Estimates from a network trained on simulations for known or invented materials

ML-r2SCAN gives AlNi₅Tc₄Ti₅U (C2) a magnetic energy difference ΔE = E_other − EFM (lowest-energy other order) of -2 meV per magnetic atom. ML-HSE06 predicts that MoO₅W (P4/n) has a magnetic energy difference ΔE = E_other − EFM (lowest-energy other order) of -7 meV per magnetic atom. ML-r2SCAN gives Gd16Bi15RuO48 (R3) a magnetic energy difference ΔE = E_other − EFM (lowest-energy other order) of -1 meV per magnetic atom. ML-r2SCAN predicts that Mn₂S₅Sc₂ (P2/m) has a magnetic energy difference ΔE = E_other − EFM (lowest-energy other order) of -60 meV per magnetic atom. ML-r2SCAN gives Mg₅Ni₃Zr₂ (Imm2) a magnetic energy difference ΔE = E_other − EFM (lowest-energy other order) of 0 meV per magnetic atom. ML-r²SCAN+rVV10 gives F₃₂Ge₇HfTi₃U (Cm) a magnetic energy difference ΔE = E_other − EFM (lowest-energy other order) of 0 meV per magnetic atom. ML-r2SCAN predicts that AlFeLiNi₃ (Amm2) has a magnetic energy difference ΔE = E_other − EFM (lowest-energy other order) of 6 meV per magnetic atom. ML-r²SCAN+U predicts that AlCaNiO₆Sm (R3) (remark: 4f moments left out) has a magnetic energy difference ΔE = E_other − EFM (lowest-energy other order) of -2 meV per magnetic atom. ML-r²SCAN+U predicts that CuO₃₂Te₁₅V₈ (Cm) has a magnetic energy difference ΔE = E_other − EFM (lowest-energy other order) of -3 meV per magnetic atom. ML-HSE06 gives Ba7ZnMn16H48 (P-31m) a magnetic energy difference ΔE = E_other − EFM (lowest-energy other order) of -38 meV per magnetic atom. ML-r2SCAN predicts that Sr5Ti7Zn3Cu6 (P21) has a magnetic energy difference ΔE = E_other − EFM (lowest-energy other order) of -5 meV per magnetic atom. ML-r2SCAN predicts that VTe5 (Cmcm) has a magnetic energy difference ΔE = E_other − EFM (lowest-energy other order) of -17 meV per magnetic atom. ML-r2SCAN predicts that LaNi2GaAs (P4/nmm) has a magnetic energy difference ΔE = E_other − EFM (lowest-energy other order) of 0 meV per magnetic atom. ML-r²SCAN+rVV10 gives Gd₂O₁₂Te₃ (R3̄) a magnetic energy difference ΔE = E_other − EFM (lowest-energy other order) of -1 meV per magnetic atom. ML-r2SCAN gives Ca2Al6Fe2Rh (I-42d) a magnetic energy difference ΔE = E_other − EFM (lowest-energy other order) of -38 meV per magnetic atom. ML-r2SCAN predicts that NiPd2Mg (Fm-3m) has a magnetic energy difference ΔE = E_other − EFM (lowest-energy other order) of 1 meV per magnetic atom.